Sr₂As₂S₅ (Pca2₁, orthorhombic), As_S by ML-r2SCAN+rVV10 with HSE06 band edges (remark: further charges may be stable) => transition level above valence band (0/-1) 1.01 eV
Mo(AsO₃)(AsO₄) (Cccm, orthorhombic) by ML-r2SCAN+U => bulk modulus 50.5 GPa
Zr2Pt2GaSb (I-42d), W on Sb's site, in the growth that favours it most by ML-r2SCAN with HSE06 band edges (remark: further charges may be stable) => formation energy with Fermi level in mid gap 2.63 eV
Pb₂PdO(SeO₃)₂ClF(1 0 2̄) (P2₁, monoclinic) by ML-r2SCAN+rVV10 => surface energy 0.44 J/m²
amorphous hafnium aluminum oxynitride (Al/(Hf+Al) = 0.41, N/(N+O) = 0.05) by ML-r2SCAN+rVV10 (remark: a learned potential made the glass) => Young's modulus 158 GPa
TiSi₂(010) [Fddd]/hexagonal GaN(101̄0) interface by ML-r2SCAN+rVV10 with HSE06 band edges (remark: this method failed a lab check) => electron barrier 0.88 eV
Cu₃Mg₁₆O₁₉ (R3̄, rhombohedral) by ML-r2SCAN+U => bulk modulus 166 GPa
amorphous zirconium boron aluminum barium oxynitride (B/(Zr+B+Al+Ba) = 0.06, Al/(Zr+B+Al+Ba) = 0.05, Ba/(Zr+B+Al+Ba) = 0.03, N/(N+O) = 0.22) by ML-r2SCAN meta-GGA (remark: a learned potential made the glass) => static dielectric constant 24.2
Tl₂PbO₂ (R3̄m, rhombohedral), Hᵢ by ML-HSE06 hybrid DFT (remark: further charges may be stable) => transition level above valence band (0/-1) 1.23 eV
La₄ZnAu₂Se₈ (I4̄2m, tetragonal) by ML-r2SCAN+rVV10 => energy of formation -1.61 eV per atom
Y₂PtGa₇ (P4̄m2, tetragonal) by ML-r2SCAN meta-GGA => plasma frequency 3.95 eV
film of trigonal SiO₂(101̄0) on CuInO₂(011̄2) by ML-r2SCAN+rVV10 with HSE06 band edges => valence offset (film less substrate) -2.97 eV
film of MgBr₂(0001) on La₂O₂S(0001) by ML-r2SCAN+rVV10 with HSE06 band edges => valence offset (film less substrate) -2.52 eV
C12H10FN3O (P21) by ML-HSE06 hybrid DFT => predicted band gap 4.03 eV
Sm2SiGe2Br2O8 (R-3m), (0001) surface, from the bulk band edges by ML-HSE06 hybrid DFT (remark: 4f levels left out) => ionization potential 7.90 eV
Zn₁₃Ga₂O₁₆(0001) (R3̄m, rhombohedral) by ML-r2SCAN meta-GGA => surface energy 0.84 J/m²